Surrogate-model predictions

With ML-predicted r2SCAN+rVV10, we obtain for Fm-3m Yb(100) on Pmmn Cu3Al(001) a work of separation of 2.38 J/m².
Calculations on In(001) [I4/mmm] deposited on HfO2(001) [P42/nmc] with ML-predicted r2SCAN+rVV10 (remark: this method failed a lab check: work of separation) yield a work of separation of 0.47 J/m².
Calculations on P-3m1 TiSe2(0001) on I4/mmm Ba2PbO4(112) with ML-predicted r2SCAN+rVV10 (remark: this method failed a lab check: work of separation) yield a work of separation of 0.37 J/m².
Calculations on Hf2S(0001) [P63/mmc] deposited on YCu5(10-10) [P6/mmm] with ML-predicted r2SCAN+rVV10 yield a work of separation of 3.59 J/m².
With ML-predicted r2SCAN+rVV10, we obtain for ThP(100) [Fm-3m] deposited on Hf3Te2(001) [I4/mmm] a work of separation of 0.72 J/m².
With ML-predicted r2SCAN+rVV10, we obtain for YSF(0001) [P63/mmc] deposited on Bi2O2Te(101) [I4/mmm] a work of separation of 0.79 J/m².
With ML-predicted r2SCAN+rVV10, we obtain for Ag(111) [Fm-3m] deposited on AgScSe2(10-10) [P-3m1] (remark: this method failed a lab check: work of separation) a work of separation of 1.11 J/m².
Calculations on TiSi2(010) [Cmcm] deposited on ScNbO4(110) [P2/c] with ML-predicted r2SCAN+rVV10 (remark: this method failed a lab check: work of separation) yield a work of separation of 1.57 J/m².
Calculations on ScPt(110) [Pm-3m] deposited on Pt2Ge(10-10) [P-62m] with ML-predicted r2SCAN+rVV10 yield a work of separation of 3.36 J/m².
With ML-predicted r2SCAN+rVV10, we obtain for Hf(0001) [P63/mmc] deposited on Pd3Sn(111) [Pm-3m] a work of separation of 4.11 J/m².
With ML-predicted r2SCAN+rVV10, we obtain for CuAu(101) on O-ended PdCoO2(0001) (delafossite structure) (remark: this method has passed no lab check, and failed one on pairs that react) a work of separation of 2.68 J/m².
Calculations on V3B2(100) [P4/mbm] deposited on YB2(11-20) [P6/mmm] with ML-predicted r2SCAN+rVV10 yield a work of separation of 5.27 J/m².
With ML-predicted r2SCAN+rVV10, we obtain for P-6m2 NbN(10-12) on Pm-3m BaZrO3(100) (remark: this method failed a lab check: work of separation) a work of separation of 2.48 J/m².
Calculations on R3m NiS(11-20) on F-43m ZnS(100) with ML-predicted r2SCAN+rVV10 (remark: this method failed a lab check: work of separation) yield a work of separation of 0.58 J/m².
With ML-predicted r2SCAN+rVV10, we obtain for In6S7(100) [P21/m] deposited on SnSb2Te4(0001) [R-3m] a work of separation of 0.34 J/m².
Calculations on Te(10-10) [P3121] deposited on LuNiSb(100) [F-43m] with ML-predicted r2SCAN+rVV10 yield a work of separation of 1.5 J/m².
With ML-predicted r2SCAN+rVV10, we obtain for InGaP2(100) [P-4m2] [zincblende (110)] deposited on NdScO3(001) [Pnma] a work of separation of 1.44 J/m².
Calculations on La(001) on Si-ended RuSi(111) (caesium chloride structure) with ML-predicted r2SCAN+rVV10 (remark: this method has passed no lab check, and failed one on pairs that react) yield a work of separation of 3.47 J/m².
Calculations on In(101) [I4/mmm] deposited on SrMg2N2(0001) [P-3m1] with ML-predicted r2SCAN+rVV10 (remark: this method failed a lab check: work of separation) yield a work of separation of 0.88 J/m².
With ML-predicted r2SCAN+rVV10, we obtain for Ba2CaWO6(112) [I4/m] deposited on Sc2Te3(001) [Fddd] a work of separation of 0.98 J/m².
Calculations on Fm-3m Al(100) on Fm-3m Co(100) with ML-predicted r2SCAN+rVV10 yield a work of separation of 4.32 J/m².
With ML-predicted r2SCAN+rVV10, we obtain for NbIr(101) [P4/mmm] deposited on BeTe(110) [F-43m] (remark: this method failed a lab check: work of separation) a work of separation of 1.89 J/m².
Calculations on K2S3(100) [Cmc21] deposited on VFeSb(110) [F-43m] with ML-predicted r2SCAN+rVV10 yield a work of separation of 2.24 J/m².
With ML-predicted r2SCAN+rVV10, we obtain for LaOS(110) [Cmce] deposited on MoTe2(0001) [P63/mmc] a work of separation of 0.42 J/m².